Q: What does ML-HSE give for a substitutional Au impurity at the Ge site in monoclinic Sr5Ge2N6 (C2/c) (remark: further charges may be stable)?
A: The trap level Et − Ev (-/0) is 1.6 eV.

Q: What does ML-r2SCAN+rVV10 with HSE06 band edges give for a substitutional Mg impurity at the Tl site in triclinic Tl2SiS3 (P-1) (in the growth that favours it most) (remark: further charges may be stable)?
A: The formation energy with the Fermi level at midgap is 0.9 eV.

Q: What does ML-r2SCAN and r2SCAN+rVV10 give for K2HfS3 (C2/c)?
A: The static relative permittivity is 11.

Task: estimate the ML-r2SCAN+rVV10 result for amorphous Si82Al12Fe6 oxide (remark: a learned potential made the glass).
Answer: formation energy per atom (E_form) -2.9 eV per atom

Q: What does ML-r2SCAN+rVV10 give for the monolayer phosphorene/Ru(0001) interface?
A: The ideal work of separation (unrelaxed) is 3.8 J/m².

Q: What does ML-r²SCAN give for a-Mg0.41Si0.38La0.11Al0.1Ox (remark: a learned potential made the glass)?
A: The formation energy per atom (ΔEf) is -3.1 eV per atom.

Q: What does ML-r2SCAN+rVV10 give for orthorhombic Cs2Se2 (Immm)?
A: The CBM effective mass is 0.6 m_0.

Q: What does ML-r2SCAN+rVV10 with HSE06 band edges give for a substitutional Hg impurity at the Cs site in rhombohedral CsScSe2 (R3m) (in the growth that favours it most) (remark: further charges may be stable)?
A: The formation energy with the Fermi level at midgap is 1.1 eV.